Neural-network predictions for real and hypothetical materials (not simulated directly)

Formula & Space group & Case & Theory & E$_{surf}$ [J/m²] \\
\hline
CuSc15O24 & R-3 & (01-12) surface & ML-r2SCAN & 1.29 \\